Machine-learning estimates, not calculations

{"formula": "h-BN", "case": "Fe on B's site next to Sc on B's site", "xc": "ML-predicted HSE06", "binding energy (positive if they attract) (Fermi level at the valence band's top) [eV]": 0.54}